Calculated results with some random noise added

With approximate DFT-HSE06, we obtain for B on the C site paired with N on the C site in 4H-silicon carbide a binding energy (positive if they attract) (B_C(0) + N_C(+1) → B_C–N_C(+1)) of -0.08 eV.
Calculations on Hf on the La site paired with an O self-interstitial in A-type lanthanum oxide with approximate DFT-HSE06 (remark: the host may rearrange around Hf_La–O_i(-3)) yield a binding energy (positive if they attract) (Hf_La(-1) + O_i(-2) → Hf_La–O_i(-3)) of 0.64 eV.